ZnWSiN4 in Pm | ML-PBEsol | formation energy from the elements: -0.53 eV per atom
C$_{6}$H$_{12}$K$_{2}$O$_{12}$S$_{2}$ in P$\bar{1}$ | ML-r2SCAN and r2SCAN+rVV10 | static dielectric constant: 4.83
non-crystalline Ta$_{0.62}$Pb$_{0.38}$O$_{1.93}$ | ML-r2SCAN+rVV10 (remark: a learned potential made the glass) | E: 55 GPa
Fr2RbK3F6 in C2/m, No. 12 | ML-r2SCAN+rVV10 | hole mass: 4.8 m_0
Y$_{4}$Ga$_{5}$Ni$_{2}$ in P2/m | ML-r2SCAN | predicted electronic band gap: 0.00 eV
MnIn$_{2}$SeS$_{3}$ in P1 | ML-r2SCAN+rVV10 | modulus of rigidity: 16.7 GPa
Mg$_{3}$Sb$_{8}$Pd$_{21}$Pt$_{9}$ in I4$_{1}$/a, one antimony and one palladium atom with their lattice sites swapped, charge: 0 | ML-r2SCAN | defect formation energy E$_{form}$ of a closely spaced antisite pair: 1.60 eV
W-terminated W$_{2}$B(001) (CuAl2 type)/Ir(001) interface | ML-r2SCAN+rVV10 (remark: this method failed a lab check) | reversible work per unit area to separate the interface into two free surfaces: 6.59 J/m2
non-crystalline Al$_{0.47}$B$_{0.33}$Si$_{0.2}$O$_{1.6}$ | ML-r2SCAN+rVV10 (remark: a learned potential made the glass) | E: 79 GPa
LaThTi$_{4}$SiC$_{3}$ in Pmmm | ML-r2SCAN | ρ(300 K): 52 μΩ-cm
Cu$_{2}$RuO$_{4}$(10$\bar{1}$) surface in P2/m | ML-r2SCAN | E$_{vac}$ − E$_{F}$: 5.34 eV
K$_{4}$Cu$_{6}$S$_{5}$ in P$\bar{6}$2c | ML-r2SCAN+rVV10 | modulus of rigidity: 13.4 GPa
MgGa$_{9}$Fe$_{9}$ in P4/mmm | ML-r2SCAN | plasma energy ħω_p: 2.93 eV
La$_{2}$Zn$_{5}$Ge in Cmcm | ML-r2SCAN | plasma energy ħω_p: 2.56 eV
Rb$_{2}$In$_{7}$Bi in P4mm, neutral vacant In site (Va$_{In}$), In-rich | ML-r2SCAN+rVV10 | formation enthalpy: 0.56 eV
CaSe(100) covered by ZnCO$_{3}$(10$\bar{1}$4) | ML-r2SCAN+rVV10 (remark: this method failed a lab check) | work per unit area to separate the interface into two free surfaces: 0.58 J/m2
BeCdGaAgSe$_{3}$S$_{2}$ in Cm, Ag diffusion via vacancies, ion charge: 1, path: the easiest | ML-HSE06 on a learned potential's paths | migration barrier: 0.58 eV
non-crystalline Al$_{0.38}$La$_{0.28}$Hf$_{0.25}$Ti$_{0.09}$O$_{1.67}$ | ML-r2SCAN (remark: a learned potential made the glass) | static dielectric constant ε$_{0}$: 17.3
KF(100)/ThO$_{2}$(111) heterojunction | ML-r2SCAN+rVV10 with HSE06 band edges | ΔE$_{v}$ (film relative to the substrate): -2.55 eV
PuH$_{2}$Te in R3m | ML-HSE06, on the structure from r2SCAN+rVV10 | high-frequency dielectric constant (HSE06): 11.6
Hf8Zr12Ge5P10 in P21/m | ML-PBEsol | K$_{0}$: 153 GPa
amorphous Ge53S33Hf14 | ML-r2SCAN with HSE06's shift (remark: a learned potential made the glass; this method failed a lab check) | predicted Tauc gap: 0.97 eV
La$_{2}$AgF$_{8}$ in C2/m | ML-r2SCAN | hole mass: 11.8 m_0
KHg(OCN)$_{3}$ in Pnma, at 300 K | ML-r2SCAN+U | lattice thermal conductivity κ$_{l}$ in the absence of isotopic disorder: 0.65 W/m-K